Estimated by a model fitted to DFT

[ML-estimated HSE06] alpha-alumina, complex formed by substitutional Zr on the Al site and Cr in an interstitial position (Zr(Al)–Cr(i)) (remark: shallow levels aren't counted): ε(+2/+1) − E_v = 4.22 eV